P-6m2 WC(10-10) on Fm-3m LiF(100); ML-r²SCAN+rVV10 (remark: this method failed a lab check); ideal work of separation 0.38 J m-2
Sc$_{2}$Pd$_{5}$Sn (space group Pmm2, no. 25); ML-r²SCAN; electron-phonon resistivity at 300 K 26.3 μΩ·cm
crystalline Ti$_{3}$Cd gate on a-SiO$_{2}$; ML-r²SCAN (remark: a learned potential made the glass; this method failed a lab check); effective metal work function 3.75 eV
amorphous Pt48Ta26Hf26 oxide; ML-r²SCAN+rVV10 (remark: a learned potential made the glass); elastic modulus (E) 93 GPa